Machine-learning estimates for possibly hypothetical materials (not calculations):

At the ML-r²SCAN with HSE06 band edges level, YZn deposited on Ga₂AsSb(001) (remark: this method failed a lab check) shows an electron barrier height of -0.2 eV. At the ML-r²SCAN+rVV10 level, an orthorhombic As4 Ca2 Sr1(010) slab (No. 43) (from the bulk band edges) shows an ionization potential (IP) of 3.8 eV. At the ML-r²SCAN level, a trigonal S6 Th2 Zr1(0001) slab (No. 164) shows a specific surface energy of 0.1 J m⁻². According to ML-r²SCAN, ScNi₅ deposited on aluminum arsenide (110) has an interfacial energy σ of 0.5 J m⁻². According to ML-r²SCAN, the (10-10) surface of Ac2OsO6 (P63) (from the bulk band edges) has an ionization potential (IP) of 4.2 eV. At the ML-r²SCAN level, orthorhombic Ni5 Pt6 Zn1 (No. 65) shows a formation energy per atom of -0.2 eV atom⁻¹. According to ML-r²SCAN, rhombohedral Cr2 Hf3 Mn7 (No. 166) has a formation energy per atom of -0.1 eV atom⁻¹. At the ML-r²SCAN+rVV10 level, rhombohedral S1 Sb1 (No. 148) shows an elastic shear modulus of 9 GPa. According to ML-r²SCAN, orthorhombic Al1 Nb1 O4 (No. 30) (remark: without LO-TO splitting) has a top zone-centre optical mode of 866 1/cm. According to ML-r²SCAN+rVV10, rhombohedral ordered Zn₀.₅Cd₀.₅Te₀.₅S₀.₅ (No. 160) (remark: without LO-TO splitting) has a top zone-centre optical mode of 278 1/cm. At the ML-RPBE level, the (001) surface of MgSc2Zn3 (P4/mmm) shows a DFT-RPBE OH adsorption energy of -1.5 eV. According to ML-r²SCAN, rhombohedral C1 N4 Nb2 Ti3 (No. 166) has a K0 of 306 GPa. According to ML-r²SCAN, Zr7Ta2V4Ga3C6 (P-6m2) has a predicted Eg of 0.0 eV. According to ML-r²SCAN, Pt5Cu4Ga (P4/mmm) has a formation energy per atom of -0.3 eV atom⁻¹. At the ML-r²SCAN level, tetragonal Au5 Mg4 (No. 139) shows an elastic shear modulus of 28 GPa. At the ML-r²SCAN level, tetragonal F13 Rb1 Sb4 (No. 82) (remark: without LO-TO splitting) shows a top zone-centre optical mode of 569 1/cm.